1. YPtZn2 (Pmmn): ML-r2SCAN resistivity times mean free path 16.1 ×10⁻¹⁶ Ω m²
2. Ti3Al8Ga3Fe2 (Cc): ML-r2SCAN resistivity times mean free path 38.7 ×10⁻¹⁶ Ω m²
3. TbCuGa (P-62m): ML-r2SCAN resistivity times mean free path 17.8 ×10⁻¹⁶ Ω m²
4. Nb5Mn4Pd (P4/mmm): ML-r2SCAN resistivity times mean free path 16.3 ×10⁻¹⁶ Ω m²
5. CaLaCu4 (Imm2): ML-r2SCAN resistivity times mean free path 14.8 ×10⁻¹⁶ Ω m²
6. CaScGaP (Pm): ML-r2SCAN resistivity times mean free path 25.9 ×10⁻¹⁶ Ω m²
7. PdAg4Zn (C2/m): ML-r2SCAN resistivity times mean free path 10.1 ×10⁻¹⁶ Ω m²
8. Nb2Pt3Al2 (R3m): ML-r2SCAN resistivity times mean free path 37.7 ×10⁻¹⁶ Ω m²